Estimates for ideal, clean interfaces

* cubic Fe (110) deposited on tetragonal V<sub>5</sub>Si<sub>3</sub> (100): ML-estimated r2SCAN+rVV10 W<sub>sep</sub> 4.92 J m⁻²
* PbF<sub>2</sub> (110)–Pb (001) interface: ML-estimated r2SCAN+rVV10 (remark: this method failed a lab check: a work of adhesion's change between two substrates) W<sub>sep</sub> 0.33 J m⁻²
* I4/mmm Ba2ZnN2(001) on Pmmm KAuO2(010): ML-estimated r2SCAN+rVV10 W<sub>sep</sub> 0.51 J m⁻²
* orthorhombic Bi<sub>2</sub>S<sub>3</sub> (100) deposited on cubic PbTiO<sub>3</sub> (100): ML-estimated r2SCAN+rVV10 W<sub>sep</sub> 0.51 J m⁻²